Surrogate-model predictions

Calculations on a nearest-neighbor pair of Ti in place of one Ga atom and La at a Ga site in wurtzite GaN with ML-predicted HSE06 (remark: shallow levels aren't counted) yield a (+1/0) level measured from the valence band maximum of 2.93 eV.